{"formula": "Al3Te5", "sg": "Pnnm", "case": "antimony dopant on a tellurium site", "xc": "ML-HSE06", "remark": "further charges may be stable", "(-1/0) level relative to the valence band maximum [eV]": 0.61}
{"formula": "Ga0.5625In0.4375Sb/InP0.5As0.5 heterojunction (substrate: In0.125Al0.875Sb(001))", "xc": "ML-HSE06 + SOC", "remark": "this method failed a lab check", "conduction band offset ΔEc (positive if lower in In0.4375Ga0.5625Sb) [eV]": -0.50}
{"formula": "SrBi2O6", "sg": "P-31m", "case": "interstitial H", "xc": "an ML model of the study of a defect (r2SCAN, against HSE06's band edges)", "remark": "further charges may be stable", "defect formation energy E_f (EF at midgap, most favorable chemical potentials) [eV]": -0.42}
{"formula": "GaAs(001) contacted by YGa2", "xc": "ML-r2SCAN with HSE06 band edges", "remark": "this method failed a lab check", "Ec − EF at the interface [eV]": 0.40}